These calculated values have been blurred a little, so none is exact

* monoclinic HfO2 in P21/c, La on the Hf site next to Mg at a Hf site: approximate HSE06 (remark: the host may rearrange around La_Hf–Mg_Hf(0); the host may rearrange around La_Hf–Mg_Hf(-1)) position of the 0/-1 level above the VBM 0.92 eV
* 4H-SiC, single S atom replacing C next to the S_C substitutional defect: approximate HSE06 association energy for S_C(0) + S_C(+1) → S_C–S_C(+1) -0.06 eV
* silicon, Pt on Si's site next to Zn on Si's site: approximate HSE06 binding energy of the -1 complex 0.98 eV
* hexagonal BN, Be_B-Si_B complex: approximate HSE06 defect-pair binding energy for Be_B(-1) + Si_B(+1) → Be_B–Si_B(0) 0.95 eV
* wurtzite GaN, Cd substituting for Ga next to Sn in place of one Ga atom: approximate HSE06 E_B (neutral) 3.34 eV
* diamond, nearest-neighbour pair of the H interstitial and substitutional S on the C site: approximate HSE06 ε(+1/0) referenced to the valence band edge 3.84 eV
* α-quartz SiO2, P_Si-V_O pair: approximate HSE06 (remark: the host may rearrange around P_Si–v_O(+2)) CBM-referenced depth of ε(+2/+1) 6.26 eV
* HfZrO4 in Pc, Ga on Hf's site next to Sc on Hf's site, an ordered alloy: approximate HSE06 (remark: Ga_Hf–Sc_Hf(-4) can rearrange into a lower defect; some electrons of Ga_Hf–Sc_Hf(-4) may be the host's own; the host may rearrange around Ga_Hf–Sc_Hf(-4)) thermodynamic -2/-4 level above the valence band 5.24 eV
* rutile GeO2, As on the Ge sublattice with As occupying one Ge site as its nearest neighbour: approximate HSE06 +2/0 ionization level above the VBM 3.81 eV
* α-Al2O3 in R-3c, nearest-neighbour pair of Mg substituting for Al and the Mg_Al substitutional defect: approximate HSE06 (remark: the host may rearrange around Mg_Al–Mg_Al(+2)) pair binding energy at total charge +2 -0.26 eV
* β-Ga2O3, Cl on the O site beside Al at a Ga site: approximate HSE06 pair binding energy (Al_Ga(0) + Cl_O(+1) → Al_Ga–Cl_O(+1)) -0.15 eV